Machine-learning estimates, not calculations

compound	symmetry	system	theory	remark	result
HfZrO4	Pc	Te on O's site next to interstitial Be, an ordered alloy	ML-HSE06 hybrid DFT	shallow levels aren't counted	transition level below conduction band (+2/0) 1.35 eV
o-HfO2	Pca21	complex of interstitial Ni and Hf-site Ca	estimated HSE06 hybrid DFT	shallow levels aren't counted	transition level below conduction band (-2/-3) 0.44 eV
cubic Y2O3	Ia-3	complex of interstitial Fe and interstitial Be	estimated HSE06 hybrid DFT	shallow levels aren't counted	transition level below conduction band (+4/+3) 4.07 eV
c-Si	-	complex of interstitial K and interstitial F	estimated HSE06 hybrid DFT	shallow levels aren't counted	transition level below conduction band (+2/0) 0.8 eV
beta-Si3N4	-	complex of interstitial Fe and Si-site Zr	ML-HSE06 hybrid DFT	shallow levels aren't counted	transition level below conduction band (-1/-2) 0.87 eV
α-Ge	-	complex of a Te substitutional and a C substitutional	ML-estimated HSE06 hybrid DFT	shallow levels aren't counted	transition level below conduction band (+2/+1) 0.38 eV
rutile SnO2	-	complex of Sn-site Sc and Sn-site Lu	estimated HSE06 hybrid DFT	shallow levels aren't counted	transition level below conduction band (0/-1) 1.78 eV
cuprite Cu2O	-	complex of Cu-site Zn and Cu-site W	ML-HSE06 hybrid DFT	shallow levels aren't counted	transition level below conduction band (+1/0) 0.7 eV